{"compound": "Sr4SiAs4", "space_group": "P-43n", "method": "ML-HSE06", "high-frequency dielectric constant": 7.79}
{"compound": "ZnNa2Se2", "space_group": "Ibam", "method": "ML-r2SCAN", "high-frequency dielectric constant": 4.62}
{"compound": "VCsCl6", "space_group": "C2/c", "method": "ML-r2SCAN", "high-frequency dielectric constant ε∞ (r2SCAN)": 5.29}
{"compound": "Zn2MgB6O12", "space_group": "P-1", "method": "ML-r2SCANh", "high-frequency dielectric constant": 2.74}